Surrogate-model predictions

We ran ML-r²SCAN+rVV10 on cubic Th(110) on a rhombohedral Al$_{2}$O$_{3}$(01$\bar{1}$2) substrate (remark: this method failed a lab check: work of separation) and found that its work of separation is 1.33 J/m^2.